At the ML-DFT (r2SCAN) level, a neutral vacant Se site in Ga₄Sb₂Se₃ (No. 44) (Se-rich) shows a defect formation energy of 2.34 eV.
According to ML-DFT (r2SCAN), a neutral vacant Ru site in Ca₂Zr₂Al₃Ru₄ (No. 12) (Ru-rich) has a defect formation energy of 1.24 eV.
At the ML-DFT (r2SCAN) level, a neutral vacant Zr site in CaZrNi₂Ga₂ (No. 187) (Zr-rich) shows a defect formation energy of 3.31 eV.
At the ML-r2SCAN+rVV10 level, a neutral vacant S site in Sc₂PoS₂ (No. 71) (S-rich) shows a defect formation energy of 4.33 eV.